formula; space group; case; method; remark; result
Si(110) covered by Ti5Ge3; -; -; ML-DFT-r2SCAN; -; interface energy 0.45 J/m^2
GeSn (6.25% Sn)/AlAs heterojunction, strained to GaAs (110); -; -; ML-HSE06 + spin-orbit coupling; this method failed a lab check; VBM of Ge0.9375Sn0.0625 relative to AlAs 1.40 eV
Ga(010) deposited on LaAlO3(11−20); -; -; ML-r2SCAN+rVV10 with HSE06 band edges; -; electron injection barrier 1.45 eV
amorphous S50Al33Sc17 oxynitride with 20% N; -; -; ML-DFT-r2SCAN; a learned potential made the glass; formation energy -2.41 eV per atom
SrBaVO4; Imma; -; ML-DFT-HSE06; -; clamped-ion dielectric permittivity ε(∞) 3.88
MgAg12RuPt4 intermetallic; No. 147; -; ML-DFT-r2SCAN; -; resistivity ρ at 300 K 11.0 micro-ohm cm
ordered MnSn1.5Ge1.5C; No. 147; (11-21) face; ML-DFT-r2SCAN; -; workfunction 4.36 eV
In2ZrS5; P-3m1; -; ML-r2SCAN+rVV10; without LO-TO splitting; highest-frequency Γ mode without LO–TO splitting 352 cm-1
OsAl2(001) [I4/mmm]/CaPtO3(110) [Cmcm] heterostructure; -; -; ML-r2SCAN+rVV10 with HSE06 band edges; -; VBM of OsAl2 relative to CaPtO3 0.63 eV
interface between crystalline AlN and amorphous HfO2; -; -; ML-DFT-r2SCAN; a learned potential made the glass; rigid work of separation 2.93 J/m^2
Y8V3CSe3S7; No. 166; -; ML-r2SCAN+rVV10; -; modulus of elasticity in shear 57 GPa
CsCo4Te4 (cesium cobalt telluride); No. 12; V_Te⁰, Te-rich; ML-r2SCAN+rVV10; -; formation energy E_f 2.30 eV
LiFe4Ni15 intermetallic; No. 123; -; ML-DFT-r2SCAN; -; predicted band gap 0.00 eV
GeSe; No. 194; -; ML-r2SCAN+rVV10; -; incompressibility 37.3 GPa
a-Si0.93Y0.07O1.965; -; -; ML-DFT-r2SCAN; a learned potential made the glass; formation energy -2.97 eV per atom
RbFeNi5Se2O16; No. 15; (20-1) face, from the bulk band edges; ML-r2SCAN+U; -; valence band maximum below the vacuum level 5.74 eV